Approximate values from a learned model for real and hypothetical materials

We ran ML-BEEF-vdW, on RPBE's structures on a (001) slab of CaAg2P2 [I4/mmm] and found that its energy of adsorption Ead of nitrogen at the BEEF-vdW level is 0.6 eV.
When a (001) slab of Pd3Mg [Pmmn] is calculated with ML-RPBE, the Ead of C using RPBE is 2.3 eV.
We ran ML-RPBE on a (10-14) slab of RuVC2 [R-3m] and found that its Ead of C using RPBE is 2.5 eV.
When a (011) slab of Li3Y3MgZnCu3 [Cmcm] is calculated with an ML model of the study of adsorption in HSE06+D4 (starting from r2SCAN's structures), the ΔE_N* (HSE06+D4) is -2.1 eV.
When a (3-2-12) slab of ordered ScSe0.5S0.5 [R-3] is calculated with an ML model of the study of adsorption in HSE06+D4 (starting from r2SCAN's structures), the E_ads of NH3 (HSE06+D4) is -1.1 eV.
We ran ML-RPBE on a (10-14) slab of ordered Nb0.5Ta0.5C [R-3m] and found that its *CO adsorption energy ΔE from RPBE is -0.6 eV.
We ran ML-RPBE on a (111) slab of SbNi7Sn56 [Fm-3m] and found that its Ead of H using RPBE is 0.0 eV.
We ran ML-r2SCAN on a (0001) slab of AuMg2 [P-3m1] and found that its r2SCAN-calculated adsorption energy E_ads for H2O is -0.8 eV.
When a (150) slab of Zr3PtAl3 [Cmcm] is calculated with an ML model of the study of adsorption in HSE06+D4 (starting from r2SCAN's structures), the ΔE_H* (HSE06+D4) is -1.2 eV.
We ran an ML model of the study of adsorption in HSE06+D4 (starting from r2SCAN's structures) on the (101) surface of ZrNiGe2 [Pnma] and found that its ΔE_H* (HSE06+D4) is -0.7 eV.
We ran an ML model of the study of adsorption in HSE06 (starting from r2SCAN's structures) on the (0001) surface of Ti4C2SbP [P-6m2] and found that its E_ads(N) from HSE06 is -1.8 eV.
When the (112) surface of Ca2Pd7InP3 [I-4m2] is calculated with ML-BEEF-vdW, on RPBE's structures, the energy of adsorption Ead of hydrogen at the BEEF-vdW level is -0.3 eV.